Machine-learning estimates, not calculations

According to ML-HSE06, a nearest-neighbor pair of an Al vacancy and substitutional Si on the N sublattice in wurtzite AlN has a neutral complex dissociation energy of 5.45 eV.
At the estimated HSE06 level, the Nb_B substitutional defect paired with the Ge-on-B substitution at nearest-neighbour distance in cubic BAs [F-43m] (remark: shallow levels aren't counted) shows a ε(+2/+1) above the valence band maximum of 0.71 eV.